Properties predicted by machine learning (not simulated directly):

Mo6S38Se4W3 in C2 by ML-HSE06+D3 → estimated band gap 2.29 eV
BiS5Sn2Y in Cm by ML-DFT-HSE06 → estimated band gap 1.20 eV
PaPbRb2Se4 in P2/m by ML-DD-r2SCANH with spin-orbit coupling → estimated band gap 2.05 eV
As4NiPt in P21/c by ML-DFT-HSE06 → estimated band gap 0.00 eV
LuPaO4 in C2/m by ML-DD-r2SCANH with spin-orbit coupling → estimated band gap 5.02 eV
CdGeP4Tl2 in I-42m by ML-DFT-HSE06 → estimated band gap 0.55 eV
Cl2H2Th in R-3m by ML-DFT-HSE06 → estimated band gap 4.14 eV
CsS6TaTi2 in P63/mcm by ML-DFT-HSE06 → estimated band gap 0.05 eV